Approximate values: calculated results with some random noise added.

Evaluating the valence band offset Ev(Si0.15625Ge0.84375) − Ev(Si0.4375Ge0.5625) for the Si1−xGex (x = 0.84375)–Si1−xGex (x = 0.5625) heterointerface grown on Ge(001) with approximate HSE06+SOC gives about 0.22 eV.
Note that the approximate r2SCAN+rVV10 with HSE06 band edges valence band offset Ev(WSSe) − Ev(WTeS) for WTeS/WSSe bilayer (remark: this method failed a lab check: barrier for holes) is about 0.66 eV.
Applied to Li_i diffusion in α-quartz O2Si (P3221, singly positive), approximate r²SCAN gives the upper bound for the barrier height of long-range 3-D migration as 1.39 eV.
If approximate r2SCAN+rVV10 is used for ZrO2(101) (P42/nmc) covered by ThNi2(0001) (P6/mmm) (remark: this method failed a lab check: work of separation), the resulting W_sep is 1.4 J/m².
Within approximate HSE06 (Ansatz, on a learned potential's structure, coarse mesh), the segregation energy per defect for W Σ3(112) GB + C_i (site 1, 2× cell) comes to -1.6 eV.
Approximate r²SCAN predicts the lowest calculated energy vs. the NN pair (charge +1, separation 4.98 Å) for the Mg-vacancy pair (Mg_In–v_O) in bixbyite In2O3 (Ia-3) to be 0.41 eV.
The lowest calculated energy vs. the NN pair (charge -1, separation 3.43 Å) that approximate r²SCAN assigns to Ga on Al's site next to N on O's site in alpha-Al2O3 (R-3c) is 0.3 eV.
Here the interface segregation energy with respect to a bulk-like site in AlN for Sc_Al or Sc_Ga at the AlN/GaN(0001) interface (2.85×10¹⁴ per cm²) is given by approximate r²SCAN as 0.1 eV.
As for Mo_i diffusion in zinc-blende TeZn (F-43m, net charge 0) (remark: The search reached its limit of time before it had tried every likely hop, so a lower path is likelier than usual; At the highest saddle the closed shell isn't the lowest electronic state; If the spin changes on the way, to 4 unpaired electrons, the barrier in r2SCAN could be as low as 0.58 eV; If the spin changes on the way, to 4 unpaired electrons, the barrier in HSE06 could be as low as 0.59 eV; If the spin changes on the way, to 2 unpaired electrons, the barrier in r2SCAN in the smaller cell could be as low as 1.16 eV), the migration energy (Em) for three-dimensional transport with approximate HSE comes out at 2.06 eV.
With exchange and correlation described by approximate HSE, the binding energy for neutral pair from neutral constituents (isolated defects minus complex) for the Ge-N pair (Ge_C–N_C) in diamond (C) is 1.1 eV.
